ML-r2SCAN with HSE06's shift gives amorphous B41Te51Se8 (remark: a learned potential made the glass; this method failed a lab check) a predicted optical gap E_opt from Tauc extrapolation of 1.3 eV.